Estimated by a model fitted to DFT

R-3 CrCl3(0001) covered by P6_3mc AlN(0001)B by ML-predicted r2SCAN+rVV10 → work of separation 0.5 J/m²
Pm-3m Cu3Au(100) on I4/mmm In(001) by ML-predicted r2SCAN+rVV10 → work of separation 2.29 J/m²
Im-3m Fe(110) on Fm-3m CaF2(110) by ML-predicted r2SCAN+rVV10 (remark: this method failed a lab check: work of separation) → work of separation 0.62 J/m²
P-3m1 BaMg2Bi2(10-11) covered by Pbca ZnAs(010) by ML-predicted r2SCAN+rVV10 → work of separation 0.82 J/m²
P-6m2 WC(10-10) on Pm-3m PrB6(111) by ML-predicted r2SCAN+rVV10 → work of separation 3.01 J/m²
P6_3/mmc Zn(10-10) covered by Pm-3n Nb3Pt(110) by ML-predicted r2SCAN+rVV10 → work of separation 3.55 J/m²
I-42d ZnSnP2(110) covered by R-3m RbHoS2(0001) by ML-predicted r2SCAN+rVV10 → work of separation 0.23 J/m²
Imma BaAg2(011) covered by P6_3/mmc Ti2InN(0001) by ML-predicted r2SCAN+rVV10 → work of separation 2.1 J/m²
Pm-3m TmTl(100) covered by I4_1/amd Mo2N(001) by ML-predicted r2SCAN+rVV10 → work of separation 3.02 J/m²
Pm-3m Pd3Sn(110) on Ia-3 La2O3(110) by ML-predicted r2SCAN+rVV10 (remark: this method failed a lab check: work of separation) → work of separation 1.55 J/m²
Pm-3m TiIr3(110) covered by Cmcm CaAg(001) by ML-predicted r2SCAN+rVV10 → work of separation 3.36 J/m²
P4/nmm TaMoN(001) covered by Fm-3m TaC(100) by ML-predicted r2SCAN+rVV10 → work of separation 3.49 J/m²
P6/mmm TaB2(10-12) covered by P4_132 Ta3Al2C(100) by ML-predicted r2SCAN+rVV10 → work of separation 4.36 J/m²
P4_2/mnm MgF2(110) covered by Cmmm Nb5B6(010) by ML-predicted r2SCAN+rVV10 (remark: this method failed a lab check: work of separation) → work of separation 0.96 J/m²
R-3 MgPSe3(0001) covered by P4_2/mnm GeO2(110) by ML-predicted r2SCAN+rVV10 → work of separation 0.3 J/m²
Tl(0001) deposited on tungsten carbide-structured TaN(10−10) by ML-predicted r2SCAN+rVV10 (remark: this method has passed no lab check, and failed one on pairs that react) → work of separation 1.03 J/m²
R-3m RbSmO2(10-11) covered by P-3m1 Pr2O3(0001) by ML-predicted r2SCAN+rVV10 → work of separation 0.73 J/m²
F-43m GaAs(110) covered by Fd-3m ZnGa2O4(100) by ML-predicted r2SCAN+rVV10 → work of separation 1.75 J/m²
Cu(111) deposited on BaO-ended BaSnO3(001) by ML-predicted r2SCAN+rVV10 (remark: this method failed a lab check: a work of adhesion's change between two substrates) → work of separation 0.73 J/m²
Pt(001) deposited on B-ended AlB2(0001) by ML-predicted r2SCAN+rVV10 (remark: this method has passed no lab check, and failed one on pairs that react) → work of separation 3.76 J/m²
C2/m Nb2Se(100) on R-3c GaF3(10-14) by ML-predicted r2SCAN+rVV10 (remark: this method failed a lab check: work of separation) → work of separation 1.26 J/m²
Fm-3m Co2FeSi(110) on P-43m Cu3VSe4(110) by ML-predicted r2SCAN+rVV10 (remark: this method failed a lab check: work of separation) → work of separation 1.49 J/m²
P6/mmm AlB2(10-12) covered by P4/nmm Ta2Se(001) by ML-predicted r2SCAN+rVV10 → work of separation 0.54 J/m²
R-3m ScAlCO(01-12) covered by Fm-3m Rh(111) by ML-predicted r2SCAN+rVV10 (remark: this method failed a lab check: work of separation) → work of separation 2.02 J/m²
Pm-3m CuAu3(110) covered by P6_3/mmc Mg(10-10) by ML-predicted r2SCAN+rVV10 → work of separation 2.78 J/m²
Pm-3m ZrRu(100) covered by Cmcm TiSi2(001) by ML-predicted r2SCAN+rVV10 → work of separation 4.53 J/m²
I4_1/amd ZrSiO4(110) covered by Fm-3m Fe3Al(100) by ML-predicted r2SCAN+rVV10 (remark: this method failed a lab check: work of separation) → work of separation 1.36 J/m²
P-3m1 Co2AlSi2(01-11) covered by P4/mmm TiAlN2(001) [rock salt (100)] by ML-predicted r2SCAN+rVV10 → work of separation 2.26 J/m²
P-3m1 PtTe2(0001) covered by Pm-3m NbO(100) by ML-predicted r2SCAN+rVV10 → work of separation 1.58 J/m²
P-6m2 ZrTe(10-10) on P63mc GaN(11-20) by ML-predicted r2SCAN+rVV10 (remark: this method failed a lab check: work of separation) → work of separation 0.79 J/m²
Pm-3m MgAg(100) on Fm-3m K2Pt(110) by ML-predicted r2SCAN+rVV10 (remark: this method failed a lab check: work of separation) → work of separation 1.3 J/m²
I4/mcm Ba3TiS5(001) covered by Pbca PdSe2(001) by ML-predicted r2SCAN+rVV10 → work of separation 0.7 J/m²